Calculated results with some random noise added

Compound  Space group  System  Method  +3/+2 transition level relative to the CBM (downward) [eV]
4H-SiC  P63mc  P on Si's site next to S on C's site  approximate HSE06  1.7